Estimated by a model fitted to DFT

| Compound | Method | Remark | Result |
|---|---|---|---|
| Ti (0001) with a CoGe (100) overlayer | surrogate r2SCAN+rVV10 | - | work per unit area to separate the interface into two free surfaces 4.44 J/m² |
| Im-3m Mo(100) on R-3m Sb2Te3(0001) | surrogate r2SCAN+rVV10 | this method failed a lab check: work of separation | work per unit area to separate the interface into two free surfaces 2.67 J/m² |
| V (110) with a Co<sub>2</sub>MnGa (110) overlayer | surrogate r2SCAN+rVV10 | - | work per unit area to separate the interface into two free surfaces 5.3 J/m² |
| PdAs<sub>2</sub> (100) with a NiAs (10-10) overlayer | surrogate r2SCAN+rVV10 | - | work per unit area to separate the interface into two free surfaces 1.48 J/m² |
| LaMg<sub>3</sub> (111) with a V<sub>2</sub>AlC (0001) overlayer | surrogate r2SCAN+rVV10 | - | work per unit area to separate the interface into two free surfaces 2.88 J/m² |
| Ca<sub>2</sub>Ge (001) with a rhombohedral Ga<sub>2</sub>O<sub>3</sub> (10-11) overlayer | surrogate r2SCAN+rVV10 | - | work per unit area to separate the interface into two free surfaces 2.11 J/m² |
| Ti<sub>2</sub>AlC (0001) with a RhSi (110) overlayer | surrogate r2SCAN+rVV10 | - | work per unit area to separate the interface into two free surfaces 4.23 J/m² |
| MgSe<sub>2</sub> (100) with a TaS<sub>3</sub> (10-2) overlayer | surrogate r2SCAN+rVV10 | this method failed a lab check: work of separation | work per unit area to separate the interface into two free surfaces 0.19 J/m² |
| NiSi (111) with a CuSe<sub>2</sub> (010) overlayer | surrogate r2SCAN+rVV10 | - | work per unit area to separate the interface into two free surfaces 1.86 J/m² |
| Pm-3m YMg(110) on Pm-3m LiTl(111) | surrogate r2SCAN+rVV10 | - | work per unit area to separate the interface into two free surfaces 1.6 J/m² |
| V<sub>3</sub>B<sub>2</sub> (100) with a PdCoO<sub>2</sub> (0001) overlayer | surrogate r2SCAN+rVV10 | - | work per unit area to separate the interface into two free surfaces 5.56 J/m² |
| P4/mbm V3B2(110) on Pm-3m MgPd(100) | surrogate r2SCAN+rVV10 | - | work per unit area to separate the interface into two free surfaces 4.09 J/m² |
| ZnTiO<sub>3</sub> (0001) with a TeO<sub>3</sub> (0001) overlayer | surrogate r2SCAN+rVV10 | - | work per unit area to separate the interface into two free surfaces 2.27 J/m² |
| ScNi<sub>2</sub> (110) with an In (001) overlayer | surrogate r2SCAN+rVV10 | - | work per unit area to separate the interface into two free surfaces 2.91 J/m² |
| Ta<sub>2</sub>B (001) with a LaS (100) overlayer | surrogate r2SCAN+rVV10 | - | work per unit area to separate the interface into two free surfaces 2.06 J/m² |
| Pm-3m BaSnO3(110) on I-42d CdGeAs2(110) | surrogate r2SCAN+rVV10 | - | work per unit area to separate the interface into two free surfaces 1.28 J/m² |
| AlInP<sub>2</sub> (001) [zincblende (100)] with a CaSe (100) overlayer | surrogate r2SCAN+rVV10 | - | work per unit area to separate the interface into two free surfaces 0.86 J/m² |
| HfGe<sub>2</sub> (021) with a Cu (100) overlayer | surrogate r2SCAN+rVV10 | - | work per unit area to separate the interface into two free surfaces 2.54 J/m² |
| CoAl (110)–YB<sub>2</sub> (10−11) (aluminium diboride type) interface | surrogate r2SCAN+rVV10 | this method has passed no lab check, and failed one on pairs that react | reversible work per unit area to separate the interface into two free surfaces 3.03 J/m² |
| BaS (100) with a TiAlN<sub>2</sub> (001) [rock salt (100)] overlayer | surrogate r2SCAN+rVV10 | this method failed a lab check: work of separation | work per unit area to separate the interface into two free surfaces 0.76 J/m² |
| Pnma MoGe2(001) on Pna21 CdP2(100) | surrogate r2SCAN+rVV10 | this method failed a lab check: work of separation | work per unit area to separate the interface into two free surfaces 1.52 J/m² |
| MoGe<sub>2</sub> (001) with an YSi (010) overlayer | surrogate r2SCAN+rVV10 | - | work per unit area to separate the interface into two free surfaces 2.28 J/m² |
| Ni<sub>3</sub>Sn<sub>4</sub> (100) with a WB<sub>2</sub> (0001) overlayer | surrogate r2SCAN+rVV10 | - | work per unit area to separate the interface into two free surfaces 3.77 J/m² |
| Mg<sub>2</sub>Ge (111) with a LuRh<sub>2</sub> (111) overlayer | surrogate r2SCAN+rVV10 | this method failed a lab check: work of separation | work per unit area to separate the interface into two free surfaces 2.34 J/m² |